Please note that all values here are machine-learned estimates of the indicated method's results, not actual calculations or measurements. Some random noise has been added.

Checked the estimated HSE06 binding energy (cost of moving the two defects far apart, all species neutral) for a defect pair in SiGe with Au at a site normally held by Si next to a single Cu interstitial and got 1.7 eV.
For the bulk-to-interface transfer energy (dopant energy at the best interface site minus that in the semiconductor) for the N_i defect at an interface site in the NbAl3/Si(001) stack (remark: an idealized interface), the estimated r2SCAN value is -1.8 eV.
Method: estimated HSE06; property: defect binding energy (pair and separate parts all uncharged, positive means bound); structure: substitutional Zr on the Mo site as a nearest neighbour of one Ni atom in place of a host Mo atom in monolayer MoS2; value: about 1.1 eV.
The entry for an adsorbed Al atom with a single B adatom as its nearest neighbour in monolayer MoS2 (remark: all defects neutral) records the estimated HSE06 binding energy as 1.0 eV.
The estimated HSE06 association energy (energy released on pairing, with all species neutral) for the 1NN complex of Hf on a host lattice site with the F-on-Si substitution in silicon is 2.8 eV.
What does estimated HSE06 give for the incremental binding energy (separate cluster and interstitial minus the combined complex, all neutral) of a vacancy decorated with three Ga on adjacent substitutional sites in Ge (Fd-3m) after capturing one Pd atom in an interstitial position? 3.17 eV.
The value we adopt for the estimated HSE06 pair dissociation energy (energy needed to split the neutral pair into isolated neutral defects) of a single Mg atom replacing Te immediately neighbouring one Ca atom in place of a host Te atom in monolayer MoTe2 is 0.83 eV.
If estimated r2SCAN is used for C at a site normally held by Si at the interface of amorphous Ta0.7La0.3O2.2 on Si(001) (remark: an idealized interface; a learned potential made the glass), the resulting segregation energy per dopant atom is -1.2 eV.
The estimated r2SCAN value of the interfacial segregation energy for an interstitial Hf atom at the buried interface of ScPt-covered Si(111) (remark: an idealized interface) is -2.3 eV.
Note on the K(110)/C-ended ζ-Fe2N-type W2C(110) junction incorporating 2.5e14 H atoms per square centimetre (remark: not checked against measurements): work of separation with estimated r2SCAN is 1.28 J/m2.
Modelling Au(111) on V-ended cubic perovskite-type SrVO3(001) with 4.6 atoms of O per square nanometre where the two meet (remark: not checked against measurements) with estimated r2SCAN, one finds that the relaxed adhesion energy (work per area to split the interface, minimized over which surface keeps the impurity) is 0.0 J/m².
Here the binding energy (separated minus paired, all defects neutral) for the nearest-neighbour pair of one F atom in an interstitial position and F at an interstitial site in Cu2O (Pn-3m) is given by estimated HSE06 as about 1.14 eV.
The interfacial work of separation (both surfaces relaxed, impurity retained by the one that binds it more strongly) obtained with estimated r2SCAN for a film of CuAu(101) on Ni2Si(210) (Co2Si structure) with 8.1 atoms/nm² of P at the interface (remark: not checked against measurements) is 1.2 J/m².
The estimated r2SCAN data give the relaxed work of separation for Ag(111) in contact with Pd2Si(10-11) (Fe2P structure) across an interface containing an amount of C equivalent to 0.92 ML (remark: not checked against measurements) as about 0.9 J/m2.
Here the neutral-state binding energy for Ti substituting for B directly beside a single Pd interstitial in bulk hexagonal BN is given by estimated HSE06 as 2.2 eV.
